amorphous Sb84Ta16 oxynitride with 5% N
functional: an ML model of a learned potential
ρ_mass: 5.21 g/cm3

Al–Ge–As–Se–S glass (10 at.% Al, 12 at.% Ge, 25 at.% As, 4 at.% Se and 49 at.% S)
functional: an ML model of a learned potential
ρ_mass: 3.09 g/cm3

SiYTaON glass (26.6 at.% Si, 6.7 at.% Y, 3.7 at.% Ta, 44.1 at.% O and 18.9 at.% N)
functional: an ML model of a learned potential
ρ_mass: 3.71 g/cm3

Ge–Te–Se glass (22 at.% Ge, 20 at.% Te and 58 at.% Se)
functional: an ML model of a learned potential
ρ_mass: 4.34 g/cm3